## WSe2 monolayer–Ga0.8Si0.2O1.6 interface
ML-r²SCAN with hybrid band edges results
remark: a learned potential made the glass; this method failed a lab check
conduction band offset of Ga0.8Si0.2O1.6 with respect to WSe2: -0.32 eV

## Zr5V2Si4PtC(11-20) slab [#166]
ML-DFT-r2SCAN results
surface energy γ: 2.22 J/m^2

## ZrAl3/BeTe(001)
ML-DFT-r2SCAN results
interfacial energy: 0.88 J/m^2

## a-Hf0.78La0.22O1.422N0.312
ML-r²SCAN+rVV10 results
remark: a learned potential made the glass
Young's modulus E: 130 GPa

## In0.125Ga0.875As0.625P0.375/In0.1875Al0.25Ga0.5625As heterojunction on a (110) Si0.875Sn0.125 substrate
ML-HSE06 with spin–orbit coupling results
remark: this method failed a lab check
conduction band offset of In0.1875Al0.25Ga0.5625As with respect to In0.125Ga0.875As0.625P0.375: 0.05 eV

## P4/nmm BaHCl(001) on P-31m BaSb2O6(11-20)
ML-r²SCAN+rVV10 with HSE06 band edges results
valence band offset of BaHCl with respect to BaSb2O6: 2.15 eV

## RbLiCd2Br6 [#1]
ML-r²SCAN+rVV10 results
conduction-band effective mass: 0.42 mₑ

## La2Ru17 [R-3m], (0001) surface
ML-DFT-r2SCAN results
surface energy γ: 1.84 J/m^2